Surrogate-model predictions for possibly hypothetical materials (not simulated directly)

Zn7TiH16 (Fm-3m) by ML-HSE => estimated E<sub>gap</sub> 0.00 eV
Cu(001) on Ca-terminated orthorhombic perovskite-type CaSnO<sub>3</sub>(010) by ML-r2SCAN+rVV10 with HSE06 band edges => φ<sub>Bn</sub> 0.64 eV
K<sub>4</sub>UO<sub>2</sub>(PO<sub>4</sub>)<sub>2</sub>(110) surface (P4<sub>2</sub>/nmc, no. 137) by ML-r²SCAN => IP 5.10 eV
Sr<sub>6</sub>GaCr(BO<sub>3</sub>)<sub>6</sub> (R-3, no. 148) by ML-HSE => optical dielectric constant 3.07
HfTe<sub>2</sub> contact to SnO monolayer by ML-r2SCAN+rVV10 with HSE06 band edges (remark: this method failed a lab check) => φ<sub>Bn</sub> 2.63 eV
AgTiVO<sub>5</sub> (P2<sub>1</sub>/m, no. 11), temp. 300 K by ML-r²SCAN => lattice thermal conductivity κ<sub>l</sub> in the absence of isotopic disorder 1.64 W/mK
Ru(0001) on fluorite-type NiSi<sub>2</sub>(111) by ML-r2SCAN+rVV10 (remark: this method failed a lab check) => ideal work of separation (W<sub>sep</sub>) 4.06 J m⁻²
Sc<sub>8</sub>CuC<sub>4</sub> (I4/m, no. 87) by ML-GGA-PBEsol => bulk modulus B<sub>0</sub> 93 GPa
Au<sub>2</sub>SnAg (P4/mmm, no. 123) by ML-r²SCAN => bare plasma frequency ω<sub>pl</sub> 7.56 eV
SrTiO3/BaZr0.25Ti0.75O3 on NdGaO3(001) by an ML model of a dielectric-dependent hybrid + SOC (remark: this method failed a lab check) => ΔE<sub>c</sub> (second layer relative to the first layer) -0.25 eV
Na3VSe4 (Pna21) by ML-r2SCAN+rVV10 => electron band mass 3.6 m0
NaCd4Ru3O12 (P63mc), at 300 K by ML-r²SCAN => lattice thermal conductivity κ<sub>l</sub> in the absence of isotopic disorder 2.92 W/mK
Hf<sub>3</sub>ThSc<sub>3</sub>Si<sub>6</sub>Pt<sub>13</sub> (Amm2, no. 38) by ML-r²SCAN => bulk modulus B<sub>0</sub> 191 GPa
SbTe<sub>2</sub>PH<sub>6</sub>F<sub>3</sub>(11-20) surface (P-6, no. 174) by ML-r2SCAN+rVV10 => E<sub>surf</sub> 0.14 J m⁻²
LiCu<sub>3</sub>Al<sub>4</sub>Te<sub>8</sub> (P2<sub>1</sub>/c, no. 14), temperature: 300 by ML-r²SCAN => isotope-pure κ<sub>ph</sub> at T = 300 K, averaged over directions (BTE, r2SCAN) 2.78 W/mK
pyrochlore In<sub>2</sub>Mn<sub>2</sub>O<sub>7</sub>, In vacancy diffusion, ion charge: 3, path: the easiest by ML-r2SCAN+U on a learned potential's paths => activation energy for migration 2.03 eV
amorphous As<sub>18</sub>Sb<sub>18</sub>Se<sub>64</sub> by an ML model of a learned potential => density ρ 4.72 g cm⁻³
CdMoAsPOsO<sub>10</sub> (Fdd2, no. 43), Cd vacancy diffusion, ion charge: 2, path: the easiest by ML-HSE06 on a learned potential's paths => activation energy for migration 1.86 eV
NbAuGaAl (Pmmm, no. 47) by ML-r²SCAN => bare plasma frequency ω<sub>pl</sub> 4.92 eV
Cr(100) (Im-3m)/KTbS<sub>2</sub>(0001) (R-3m) Schottky contact by ML-r2SCAN+rVV10 with HSE06 band edges (remark: this method failed a lab check; 4f levels left out) => φ<sub>Bn</sub> 2.73 eV
Pb5(PO4)3F (P63/m) by ML-HSE => estimated E<sub>gap</sub> 4.88 eV
Ge<sub>2</sub>As<sub>2</sub>Te<sub>5</sub>(0001) (P-3m1) grown on Zr<sub>3</sub>GeO<sub>8</sub>(001) (I-42m) by ML-r2SCAN+rVV10 (remark: this method failed a lab check) => separation work 0.34 J m⁻²
Ti4WC4 (I4/m) by ML-r2SCAN+rVV10 => estimated E<sub>gap</sub> 0.00 eV
crystalline Pt3FeN4 on amorphous HfO2 with 2 O/nm² between them by ML-r²SCAN (remark: a learned potential made the glass; this method failed a lab check) => effective work function 4.95 eV